ML-r²SCAN+rVV10 gives SnV2O3Cl8(010) surface (P-1) a surface energy of 0.12 J/m².

ML-r²SCAN+rVV10 with HSE06 band edges gives calcium(111) deposited on lithium niobate (11−20) an n-type SBH of 0.47 eV.